None of the values below was calculated or measured; each is a machine-learned estimate of what the named method would yield. Some random noise has been added.

For the film-substrate work of separation (including relaxation, with the impurity remaining on the surface where it is more stable) of the TiN(001)/TiO2(100) (rutile structure) boundary decorated with 13.6 atoms/nm² of H (remark: this method failed a lab check: a work of adhesion's change between two substrates), ML-r2SCAN+rVV10 yields 0.5 J/m².
Method: ML-r2SCAN; property: relaxed work of separation (cost per unit area of detaching the film, with the impurity on the more favourable face); structure: the interface between La(001) and B-ended aluminium diboride-type TiB2(0001) containing 7.4e14 atoms/cm² of B (remark: not checked against measurements); value: 2.97 J/m².
Our ML-HSE06 estimate of the neutral-interstitial binding energy for the defect in Si (Fd-3m) made by adding an interstitial Au atom to a vacancy with three S on neighbouring lattice sites is 3.40 eV.
For the first-neighbour pair formed by an interstitial N atom and interstitial Sc in bulk 2H-WS2 (remark: all defects neutral), ML-HSE06 gives the defect-pair binding energy as 1.5 eV.
Applied to AlN with one H atom in place of a host N atom sitting right next to one O atom in an interstitial position, ML-HSE06 gives the neutral-pair binding energy as about 4.5 eV.
Checked the ML-r2SCAN relaxed film-substrate work of separation for Si3N4(10-10) (β-silicon nitride structure) covered first with a sheet density of 1.4e15 Zr atoms per cm² and then with Cr(110) (remark: not checked against measurements) and got 3.20 J/m².
